Provenance: each value below was estimated by a machine-learned model emulating the named method, and none was calculated or measured. Some random noise has been added.

The relaxed work of separation (impurity left on the energetically preferred surface) for Re(0001) on AlN(112̄0) with a sheet density of 8.7e14 B atoms per cm² between them (remark: this method failed its lab check), according to ML-r2SCAN+rVV10, is 3.6 J m⁻².
At the ML-DFT (r2SCAN) level, the film-substrate work of separation (including relaxation, with the impurity remaining on the surface where it is more stable) for the Au(001)/α-cristobalite-type SiO₂(101) stack with a sheet density of 4.9e14 Al atoms per cm² between the layers (remark: not checked against measurements) is 0.16 J m⁻².
The table lists the ML-r2SCAN+rVV10 relaxed work of separation (impurity left on the energetically preferred surface) for the Sn(100)/ZnAl₂O₄(001) interface after the addition of a sheet density of 9.2e14 S atoms per cm² (remark: this method failed a lab check: a work of adhesion's change between two substrates) as 0.4 J m⁻².
The interfacial work of separation for an interface holding S at a coverage of 0.42 ML between Sn(100) and HfC(001) (remark: not checked against measurements), according to ML-DFT (r2SCAN), is about 0.14 J m⁻².
Going by ML-DFT (r2SCAN), the relaxed work of adhesion for the In(101)-on-Ti₅Si₃(101̄0) interface carrying B at a dose of 1.3e15 cm^-2 (remark: not checked against measurements) should be 1.38 J m⁻².
In the ML-r2SCAN+rVV10 description of TaN-ended ε-TaN-type TaN(0001) covered first with N at 13.9 atoms per nm² and then with Na(110) (remark: this method has passed no lab check, and failed one on pairs that react), the relaxed separation work is about 0.4 J m⁻².
